ML estimates.

Within ML-r²SCAN+rVV10 with HSE06 band edges, the Fm-3m Ag(100)/P-3m1 SrZn2P2(0001) interface (remark: this method failed a lab check) is found to have a Schottky barrier Φn of 0.8 eV. Within ML-r²SCAN+rVV10 with HSE06 band edges, the P4_2/mnm RuO2(100)/P2_13 FeSi(100) interface (remark: this method failed a lab check) is found to have a Schottky barrier Φn of 0.9 eV. the Pm-3m CuAu3(100)/I-42d CaGeN2(001) interface was studied in ML-r²SCAN+rVV10 with HSE06 band edges (remark: this method failed a lab check), where its Schottky barrier Φn equals 2.7 eV. the P6/mmm AlB2(10-11)/P-3m1 Ba3MgNb2O9(0001) interface was studied in ML-r²SCAN+rVV10 with HSE06 band edges (remark: this method failed a lab check), where its Schottky barrier Φn equals 1.2 eV. the P6_3/mmc CrSb(0001)/I4/mmm Ba2ZrS4(001) interface was studied in ML-r²SCAN+rVV10 with HSE06 band edges (remark: this method failed a lab check), where its Schottky barrier Φn equals -0.7 eV. the Cmcm NiB(010)/Fm-3m Rb2Se(111) interface was studied in ML-r²SCAN+rVV10 with HSE06 band edges (remark: this method failed a lab check), where its Schottky barrier Φn equals 1.6 eV. the P6_3mc MoN(10-10)/F-43m AlP(110) interface was studied in ML-r²SCAN+rVV10 with HSE06 band edges (remark: this method failed a lab check), where its Schottky barrier Φn equals 0.6 eV. the P6_3/m Nb3Se4(10-10)/F-43m ZnS(110) interface was studied in ML-r²SCAN+rVV10 with HSE06 band edges (remark: this method failed a lab check), where its Schottky barrier Φn equals 1.1 eV. Within ML-r²SCAN+rVV10 with HSE06 band edges, the Pm-3m Ni3Si(100)/Pm-3m SrTiO3(100) interface (remark: this method failed a lab check) is found to have a Schottky barrier Φn of 0.4 eV. Pm-3m NbIr3(110) on P-4m2 Si3Ge(110) [diamond structure (100)] was studied in ML-r²SCAN+rVV10 with HSE06 band edges (remark: this method failed a lab check), where its Schottky barrier Φn equals 0.5 eV. P4/mmm TiAl(110) on Pmc21 AlInN2(110) [wurtzite (10-10)] was studied in ML-r²SCAN+rVV10 with HSE06 band edges (remark: this method failed a lab check), where its Schottky barrier Φn equals 0.2 eV. the I4/mmm Pt2Si(100)/P3_121 Te(10-10) interface was studied in ML-r²SCAN+rVV10 with HSE06 band edges (remark: this method failed a lab check), where its Schottky barrier Φn equals 0.3 eV. Within ML-r²SCAN+rVV10 with HSE06 band edges, the Fd-3m LaPt2(111)/Pnma YScO3(110) interface (remark: this method failed a lab check) is found to have a Schottky barrier Φn of 2.4 eV. Within ML-r²SCAN+rVV10 with HSE06 band edges, the P3_112 V6C5(0001)/C2/c ZnSiO3(010) interface (remark: this method failed a lab check) is found to have a Schottky barrier Φn of 1.5 eV. the R-3m PtCoO2(11-20)/I4/m Ba2CaWO6(110) interface was studied in ML-r²SCAN+rVV10 with HSE06 band edges (remark: this method failed a lab check), where its Schottky barrier Φn equals 1.5 eV. Within ML-r²SCAN+rVV10 with HSE06 band edges, Fm-3m Pt(111) on Fm-3m BaSe(100) (remark: this method failed a lab check) is found to have a Schottky barrier Φn of 1.0 eV. the I4/mcm Zr2Ni(211)/F-43m HfPdSn(110) interface was studied in ML-r²SCAN+rVV10 with HSE06 band edges (remark: this method failed a lab check), where its Schottky barrier Φn equals 0.2 eV. the Im-3m Ta(100)/P4_12_12 MgAs4(100) interface, fit 3 was studied in ML-r²SCAN+rVV10 with HSE06 band edges (remark: this method failed a lab check), where its Schottky barrier Φn equals 0.8 eV. Within ML-r²SCAN+rVV10 with HSE06 band edges, the Fm-3m Ir2P(111)/Pc Ag2ZnSiS4(010) interface (remark: this method failed a lab check) is found to have a Schottky barrier Φn of 1.6 eV. Within ML-r²SCAN+rVV10 with HSE06 band edges, Immm V3B4(112) on P-3m1 ZrS2(0001) (remark: this method failed a lab check) is found to have a Schottky barrier Φn of 0.3 eV. Within ML-r²SCAN+rVV10 with HSE06 band edges, the Cmc2_1 WP2(010)/Pmn2_1 Cu2CdSiSe4(110) interface (remark: this method failed a lab check) is found to have a Schottky barrier Φn of 0.7 eV. Within ML-r²SCAN+rVV10 with HSE06 band edges, the Fm-3m Pt(111)/P3_121 GeO2(10-10) interface (remark: this method failed a lab check) is found to have a Schottky barrier Φn of 2.4 eV. Within ML-r²SCAN+rVV10 with HSE06 band edges, C2/m TaSb2(001) on R-3 Te4O9(0001) (remark: this method failed a lab check) is found to have a Schottky barrier Φn of 0.6 eV. Within ML-r²SCAN+rVV10 with HSE06 band edges, the P6_3/mmc Zr(0001)/Fm-3m NaCl(100) interface (remark: this method failed a lab check) is found to have a Schottky barrier Φn of 1.3 eV.